Machine-learning estimates for known or invented materials (not simulated directly):

[ML-hybrid DFT (HSE06)] amorphous 29.5Y2O3·56.1SiO2·14.4Al2O3 (remark: a learned potential made the glass): predicted energy gap including band tails = 5.6 eV